Estimates for ideal, clean interfaces

tetragonal Hf$_3$Si$_2$(110)/cubic Sc$_4$C$_3$(110) by estimated r²SCAN+rVV10 (remark: this method failed a lab check: work of separation) -> work of separation 3.53 J/m²
Pm-3m MgAu(100) on P42/mnm TiO2(100) by estimated r²SCAN+rVV10 (remark: this method failed a lab check: work of separation) -> work of separation 1.78 J/m²
cubic Co$_2$MnSn(111)/cubic RuAl(110) by estimated r²SCAN+rVV10 -> work of separation 4.23 J/m²
cubic LaH$_2$(111)/cubic SrMg(110) by estimated r²SCAN+rVV10 -> work of separation 1.01 J/m²
orthorhombic BeAl$_2$O$_4$(010)/cubic AlSb(110) by estimated r²SCAN+rVV10 -> work of separation 0.59 J/m²
P-4m2 InGaAs2(100) [zincblende (110)] on I-42m Cu2ZnSiTe4(110) by estimated r²SCAN+rVV10 -> work of separation 0.75 J/m²
Ce(111) bonded to tungsten carbide-structured MoC(10$\bar{1}$1) by estimated r²SCAN+rVV10 (remark: this method has passed no lab check, and failed one on pairs that react) -> work of separation 3.48 J/m²
P63/mmc Nb2GaC(10-10) on P42/mnm MgF2(110) by estimated r²SCAN+rVV10 (remark: this method failed a lab check: work of separation) -> work of separation 0.82 J/m²
P63/mmc Be(0001) on I4/mcm W2B(211) by estimated r²SCAN+rVV10 -> work of separation 4.26 J/m²
Al(001) bonded to Fe2P-structured Pd$_2$Si(10$\bar{1}$1) by estimated r²SCAN+rVV10 (remark: this method has passed no lab check, and failed one on pairs that react) -> work of separation 2.78 J/m²
P6422 TaSi2(10-11) on I-42m Ag2BaGeS4(100) by estimated r²SCAN+rVV10 (remark: this method failed a lab check: work of separation) -> work of separation 1.32 J/m²
monoclinic Ga$_2$O$_3$(100)/cubic PbSe(111) by estimated r²SCAN+rVV10 -> work of separation 0.34 J/m²
cubic HoAuSn(110)/cubic ZnS(110) by estimated r²SCAN+rVV10 -> work of separation 1.16 J/m²
cubic Li(110)/hexagonal Nb$_4$AlC$_3$(0001) by estimated r²SCAN+rVV10 -> work of separation 2.17 J/m²
P-62m Pd2Si(10-10) on Cmcm ZrGe2(010) by estimated r²SCAN+rVV10 -> work of separation 2.83 J/m²
orthorhombic PtGe$_2$(110)/rhombohedral PtCoO$_2$(01$\bar{1}$2) by estimated r²SCAN+rVV10 -> work of separation 1.62 J/m²
Fd-3m LaNi2(110) on C2/m TaSb2(001) by estimated r²SCAN+rVV10 -> work of separation 2.92 J/m²
hexagonal NbGe$_2$(0001)/cubic GeTe(111) by estimated r²SCAN+rVV10 (remark: this method failed a lab check: work of separation) -> work of separation 1.44 J/m²
hexagonal Ru(0001)/hexagonal MnTe(0001) by estimated r²SCAN+rVV10 (remark: this method failed a lab check: work of separation) -> work of separation 1.93 J/m²
Pm-3m TaIr3(100) on I4/mcm Ta2Si(101) by estimated r²SCAN+rVV10 -> work of separation 5.42 J/m²
hexagonal YGa$_2$(0001)/hexagonal Ru(10$\bar{1}$1) by estimated r²SCAN+rVV10 -> work of separation 3.65 J/m²
Fd-3m ScNi2(110) on Pnma Ni2Ge(101) by estimated r²SCAN+rVV10 -> work of separation 3.76 J/m²
Ce(001) bonded to rock salt-structured ZrC(001) by estimated r²SCAN+rVV10 (remark: this method has passed no lab check, and failed one on pairs that react) -> work of separation 2.31 J/m²
orthorhombic PtGe(011)/InSe(0001) [P$\bar{6}$m2] by estimated r²SCAN+rVV10 (remark: this method failed a lab check: work of separation) -> work of separation 0.35 J/m²